Machine-learning estimates, not calculations

ML-estimated r2SCAN+rVV10 run on Hf₂S(0001) [P6₃/mmc]/Mg₃Sb₂(0001) [P3̄m1] junction (remark: this method failed a lab check: work of separation) finished: work of separation = 2.2 J/m²